Formula	Space group	System	Method	Remark	Result
CdTe2F10	Ibam	-	ML-r2SCAN+rVV10	-	me* 1.43 m₀
amorphous As59B32Ge9 oxide	-	-	ML-r2SCAN+rVV10	a learned potential made the glass	Young's modulus 41.3 GPa
CrPbNbO6	P42nm	(110) slab	an ML model of the study of adsorption in HSE06+D4 (starting from r2SCAN's structures)	-	ΔE_ads(H2O) at the HSE06-D4 level -1.35 eV
Zn2VN3	Cmc21	silicon replacing nitrogen	ML-hybrid DFT (HSE06)	further charges may be stable	ε(+/0) − Ev 1.39 eV
EuAg2	Imma	-	ML-DFT (r2SCAN)	-	estimated band gap 0.00 eV
Sc4Ir2PtZn	R-3m	(101) surface	ML-DFT (r2SCAN)	-	work function Φ 3.49 eV
Ba2MnGe2O7	P-421m	(201) surface, from the bulk band edges	ML-r2SCAN+U	-	ionization potential 4.76 eV
Y3Ti14In14N9	R-3m	(10-14) slab	ML-DFT (r2SCAN)	-	surface energy γ 1.20 J/m2
AlSb/Hg0.5Zn0.0625Mg0.4375Se heterojunction, coherently strained to (001)-oriented Zn0.5Cd0.5Se	-	-	ML-HSE06 with spin–orbit coupling	this method failed a lab check	VBM of the first layer relative to the second layer 1.26 eV
melt-quenched amorphous PTeSe (atomic ratio P:Te:Se = 29:51:20)	-	-	ML-r2SCAN+rVV10	a learned potential made the glass	mass density (ρ) 4.77 g/cm³
Nb4CuC3	P63/mmc	-	ML-DFT (r2SCAN)	-	shear modulus G 109 GPa
NaInSe2	R-3m	-	ML-r2SCAN+rVV10	-	mean κ_lat at room temperature with no phonon–isotope scattering (r2SCAN phonon BTE) 2.29 W/(m K)